Machine-learning estimates, not calculations

Compound, Symmetry, System, Theory, Pair binding energy at total charge +2 [eV]
3C-SiC, F-43m, complex of Au at a C site and substitutional N on the C sublattice, ML-predicted HSE06, -0.06